Surrogate-model predictions

According to ML-r²SCAN+rVV10, tetragonal Y2BiO2(101) on top of tetragonal HfH2(101) has a work of separation of 1.3 J/m².
According to ML-r²SCAN+rVV10, rock-salt LiF(100) on top of tetragonal Pb2ZrTiO6(100) [perovskite (110)] has a work of separation of 0.6 J/m².
At the ML-r²SCAN+rVV10 level, orthorhombic Co2Si(101) on top of tetragonal V5Si3(110) shows a work of separation of 5.2 J/m².
According to ML-r²SCAN+rVV10, hexagonal Sm(0001) on top of WC-type MoP(10-10) has a work of separation of 3.5 J/m².
At the ML-r²SCAN+rVV10 level, hexagonal Re(0001) on top of monoclinic TaSb2(001) shows a work of separation of 3.8 J/m².
According to ML-r²SCAN+rVV10, Fm-3m Pt(111) on I4/mcm W5Si3(101) has a work of separation of 4.8 J/m².
At the ML-r²SCAN+rVV10 level, Ni(111) on Ti-ended Ti2SnC(0001) (211 MAX structure) (remark: this method has passed no lab check, and failed one on pairs that react) shows a work of separation of 5.3 J/m².
According to ML-r²SCAN+rVV10, tetragonal Nb4O5(101) on top of tetragonal Nb4N5(100) has a work of separation of 2.9 J/m².
According to ML-r²SCAN+rVV10, P6/mmm YB2(10-11) on P63mc PbI2(0001) (remark: this method failed a lab check: work of separation) has a work of separation of 0.6 J/m².
At the ML-r²SCAN+rVV10 level, AgMg(110) bonded to B-terminated TiB2(0001) (remark: this method has passed no lab check, and failed one on pairs that react) shows a work of separation of 3.1 J/m².
At the ML-r²SCAN+rVV10 level, I4/mmm In(101) on P-3m1 PtTe2(0001) shows a work of separation of 0.6 J/m².
At the ML-r²SCAN+rVV10 level, tetragonal NbP(001) on top of cubic Li2S(111) (remark: this method failed a lab check: work of separation) shows a work of separation of 1.5 J/m².
At the ML-r²SCAN+rVV10 level, NiAl(110) bonded to YB-terminated YB2(11−21) (remark: this method has passed no lab check, and failed one on pairs that react) shows a work of separation of 2.8 J/m².
According to ML-r²SCAN+rVV10, antiperovskite Ti3AlN(110) on top of tetragonal Ba2ZnN2(001) (remark: this method failed a lab check: work of separation) has a work of separation of 2.5 J/m².
At the ML-r²SCAN+rVV10 level, antiperovskite Ti3InN(100) on top of CsCl-type NdCd(100) shows a work of separation of 2.4 J/m².
According to ML-r²SCAN+rVV10, Heusler Co2MnSn(111) on top of spinel ZnAl2S4(110) (remark: this method failed a lab check: work of separation) has a work of separation of 1.9 J/m².
According to ML-r²SCAN+rVV10, orthorhombic ScAlN2(110) [wurtzite (10-10)] on top of scheelite CaWO4(112) has a work of separation of 1.2 J/m².
According to ML-r²SCAN+rVV10, rock-salt LuN(100) on top of tetragonal Sr2TiO4(001) has a work of separation of 0.8 J/m².
According to ML-r²SCAN+rVV10, fcc Ag(110) on top of trigonal SrMg2As2(10-11) (remark: this method failed a lab check: work of separation) has a work of separation of 1.3 J/m².
At the ML-r²SCAN+rVV10 level, fcc Al(111) on top of bcc Mo(110) shows a work of separation of 4.4 J/m².
According to ML-r²SCAN+rVV10, La(001) bonded to Sc-terminated ScB2(11−21) (remark: this method has passed no lab check, and failed one on pairs that react) has a work of separation of 1.9 J/m².
At the ML-r²SCAN+rVV10 level, monoclinic Ni3Sn4(001) on top of cubic YP(100) shows a work of separation of 1.2 J/m².
At the ML-r²SCAN+rVV10 level, tetragonal V5Si3(101) on top of β′-TaRu(110) shows a work of separation of 4.6 J/m².
At the ML-r²SCAN+rVV10 level, hexagonal MoS2(0001) on top of rhombohedral TlBiTe2(01-12) shows a work of separation of 0.2 J/m².
According to ML-r²SCAN+rVV10, Pnnm CuSe2(010) on F-43m ZnS(100) (remark: this method failed a lab check: work of separation) has a work of separation of 0.5 J/m².
At the ML-r²SCAN+rVV10 level, tetragonal BaSe3(100) on top of zinc-blende ZnTe(111)B shows a work of separation of 0.6 J/m².
At the ML-r²SCAN+rVV10 level, cubic ScPt3(100) on top of fcc Ni(111) shows a work of separation of 4.1 J/m².
According to ML-r²SCAN+rVV10, Rh(111) bonded to YF3(001) (remark: this method failed a lab check: a work of adhesion's change between two substrates) has a work of separation of 0.8 J/m².
According to ML-r²SCAN+rVV10, tetragonal TiAl3(001) on top of hexagonal Pr(0001) has a work of separation of 2.6 J/m².
At the ML-r²SCAN+rVV10 level, Pm-3m LaCd(100) on Fm-3m CaS(100) (remark: this method failed a lab check: work of separation) shows a work of separation of 1.2 J/m².
According to ML-r²SCAN+rVV10, tetragonal CoSn2(100) on top of cubic LaZn(111) has a work of separation of 2.4 J/m².
According to ML-r²SCAN+rVV10, marcasite-type NiSb2(010) on top of rhombohedral MgPSe3(0001) (remark: this method failed a lab check: work of separation) has a work of separation of 0.3 J/m².